According to ML-DFT (r2SCAN), Sr2ZnPoO6 (space group No. 12) has a CBM effective mass of 0.4 m₀. According to ML-r2SCAN+rVV10, the cesium rubidium magnesium bromide CsRbMgBr4 (space group No. 11) has a CBM effective mass of 0.4 m₀. According to ML-r2SCAN+rVV10, Cs12Mn4VCl24 (space group Fmm2) has a CBM effective mass of 14 m₀. At the ML-r2SCAN+rVV10 level, the beryllium aluminum indium arsenide Be3Al2InAs9 (space group No. 9) shows a CBM effective mass of 0.5 m₀. At the ML-r2SCAN+rVV10 level, C9H10SbF3N3P (space group No. 4) shows a CBM effective mass of 4 m₀. At the ML-r2SCAN+rVV10, without spin-orbit coupling, over all directions level, Sc2(SO3)2(SO4) (space group No. 14) shows a CBM effective mass of 7 m₀. At the ML-r2SCAN+U level, the magnesium strontium oxide Mg3Sr5O8 (space group No. 166) shows a CBM effective mass of 0.5 m₀. According to ML-r2SCAN+rVV10, the thallium cerium lanthanum sulfide Tl4Ce3LaS8 (space group No. 166) has a CBM effective mass of 9 m₀. At the ML-r2SCAN+U level, Zn2CrTaO6 (space group P1) shows a CBM effective mass of 1.4 m₀. At the ML-r2SCAN+rVV10 level, CsVH2Cl8 (space group No. 2) shows a CBM effective mass of 6 m₀. At the ML-r2SCAN+U level, CsCo11O16 (space group P2/m) shows a CBM effective mass of 5 m₀. According to ML-DFT (r2SCAN), Ba2Sr3PuP2PdO14 (space group No. 15) has a CBM effective mass of 19 m₀. At the ML-DFT (r2SCAN) level, SrMg2ZnF8 (space group Cmmm) shows a CBM effective mass of 0.6 m₀. At the ML-HSE06 with spin-orbit coupling where it matters, over all directions level, KPO2NH (space group No. 148) shows a CBM effective mass of 0.5 m₀. At the ML-DFT (r2SCAN) level, Te2SO4F6 (space group No. 19) shows a CBM effective mass of 5 m₀. According to ML-r2SCAN+rVV10, C12H14FeN4O5Se2 (space group P-1) has a CBM effective mass of 5 m₀.